Ca1 Mn1 O8 P2 Sr1 (P-1, #2) by ML-DFT-HSE06 → ε_∞ 2.75
As1 Ca6 Sb3 (P21/c, #14) by ML-DFT-r2SCAN → r2SCAN electronic dielectric constant 7.96
Ge3 Hf3 O16 Zn4 (R32, #155) by ML-DFT-r2SCAN → r2SCAN electronic dielectric constant 3.76
Cd3 Cr1 O16 V4 (P2/m, #10) by ML-HSE06, on the structure from r2SCAN+U → ε_∞ 4.19
Ge1 K1 O5 Ta1 (Pna21, #33) by ML-r2SCAN+U and HSE06 → ε_∞ 3.24
Cu4 P8 Si1 (I41/a, #88) by ML-DFT-HSE06 → ε_∞ 11.7
Be1 Mg1 O4 Pt1 (Imma, #74) by ML-DFT-r2SCAN → ε_∞ 4.70
Ba1 Mo1 Ni1 O6 Zn1 (R3m, #160) by ML-DFT-r2SCAN → r2SCAN electronic dielectric constant 4.93
Al2 P4 Sr3 (C2/c, #15) by ML-DFT-r2SCAN → r2SCAN electronic dielectric constant 7.22
Na2ZrTeO6 (P21/c) by ML-DFT-r2SCAN → r2SCAN electronic dielectric constant 3.83
Co1 Mg2 N5 Sr4 (P41212, #92) by ML-r2SCAN and HSE06 → ε_∞ 5.73
K2ScPuTe4 (P2/m) by ML-DFT-r2SCAN → r2SCAN electronic dielectric constant 6.77
FrGaSiO4 (Pna21) by ML-HSE06, on the structure from r2SCAN → ε_∞ 2.61
Al5 B6 Co1 O18 (P-1, #2) by ML-DFT-r2SCAN → ε_∞ 3.56
Lu1 O16 Sc3 Ti5 (C2/m, #12) by ML-DFT-r2SCAN → r2SCAN electronic dielectric constant 4.97
Mg3 S1 Se2 (Cc, #9) by ML-DFT-r2SCAN → ε_∞ 4.09
As2 Ba1 F12 (P-4m2, #115) by ML-DFT-HSE06 → ε_∞ 1.89
cubic AgTaO3 by ML-r2SCANh → ε_∞ 5.51
AgSn4(PO4)6 (P-1) by ML-DFT-r2SCAN → r2SCAN electronic dielectric constant 3.49
MgCoAs2O7 (P1) by ML-r2SCAN+U → ε_∞ 3.27
KTlO (C2/m) by ML-DFT-r2SCAN → ε_∞ 4.75
B3 Ir1 Li1 O8 Rh1 (R-3, #148) by ML-DFT-HSE06 → ε_∞ 4.24
Rb3P6N11 (P4bm) by ML-DFT-r2SCAN → r2SCAN electronic dielectric constant 3.69
Be1 S2 Sr1 (P-4m2, #115) by ML-DFT-r2SCAN → r2SCAN electronic dielectric constant 4.79